Machine-learning estimates, not calculations

Q: What does ML-r2SCAN+rVV10 give for InGaP₂(100) [zincblende (110)] on a RuAl₂(111) substrate?
A: The separation work is 1.73 J m⁻².